Estimates, from a fitted model

compound | ML-estimated characteristic Debye temperature [K]
ZrTi$_2$Si$_4$Ni$_2$Pd$_2$, 450
Pd$_3$Te, 190
Pt$_3$NdP, 220
CaRh4As12, 340
VRuFeGe (No. 225), 420
AuAlTb (No. 186), 250
ZnSb$_{0.98}$As$_{0.02}$, 250
RuSnCu$_2$, 320
PtBi$_4$Lu$_5$, 180
half-Heusler SnIrTi, 260
Na$_7$CoN$_4$, 370
HoSi2Ru3, 420
AgBiO2, 190
NdAl0.08Ga0.92O3, 500
NiLaGe$_2$, 350
P$_4$Te$_{16}$Pd$_3$, 150
Cu$_2$CaAs$_2$ (No. 129), 280
LaAl2Co3, 420
SiCo$_2$Pb, 320
Ta$_2$W$_{3.9}$Ge$_{0.1}$, 320
Tl$_3$Mn$_2$Sb$_6$, 150
ZrRbS, 240
BLa$_2$Pd$_3$, 200
AsIrGe, 360